Output of a DFT surrogate for materials that may not exist

Al(111) on Sn-ended Zr2SnC(0001) (211 MAX structure)
functional: ML-r²SCAN+rVV10
remark: this method failed a lab check
work of separation: 1.8 J/m²

film of TiAl(101) on Ta-terminated TaB2(0001)
functional: ML-r²SCAN+rVV10
remark: this method failed a lab check
work of separation: 4.6 J/m²

AgMg(110) on Si-ended La2SiO5(010) (X1 oxyorthosilicate structure)
functional: ML-r²SCAN+rVV10
remark: this method failed a lab check
work of separation: 0.9 J/m²

film of CuZn(110) on OsB2(210)
functional: ML-r²SCAN+rVV10
remark: this method failed a lab check
work of separation: 2.8 J/m²

film of Ta(110) on WO2(100)
functional: ML-r²SCAN+rVV10
remark: this method failed a lab check
work of separation: 3.1 J/m²

Zr(0001) on KBr(001) (rock salt structure)
functional: ML-r²SCAN+rVV10
remark: this method failed a lab check
work of separation: 0.5 J/m²

film of Ni(111) on KCl(001)
functional: ML-r²SCAN+rVV10
remark: this method failed a lab check
work of separation: 0.5 J/m²

film of Ir(001) on VC(110)
functional: ML-r²SCAN+rVV10
remark: this method failed a lab check
work of separation: 5.6 J/m²

film of Tl(0001) on MgTiO3(0001)
functional: ML-r²SCAN+rVV10
remark: this method failed a lab check
work of separation: 0.6 J/m²

film of Zn(0001) on LaInO3(100)
functional: ML-r²SCAN+rVV10
remark: this method failed a lab check
work of separation: 1.0 J/m²

film of CoAl(110) on HfSi(111)
functional: ML-r²SCAN+rVV10
remark: this method failed a lab check
work of separation: 3.3 J/m²

film of Ag(111) on MgB2(10−11)
functional: ML-r²SCAN+rVV10
remark: this method failed a lab check
work of separation: 2.0 J/m²

film of CuAu(101) on β-silicon nitride-type Si3N4(10−10)
functional: ML-r²SCAN+rVV10
remark: this method failed a lab check
work of separation: 1.7 J/m²

RuAl(110) on LaInO3(001) (orthorhombic perovskite structure)
functional: ML-r²SCAN+rVV10
remark: this method failed a lab check
work of separation: 2.1 J/m²

film of Pd(001) on CoSi2(110)
functional: ML-r²SCAN+rVV10
remark: this method failed a lab check
work of separation: 4.4 J/m²

film of CuZn(110) on V2C(111)
functional: ML-r²SCAN+rVV10
remark: this method failed a lab check
work of separation: 3.0 J/m²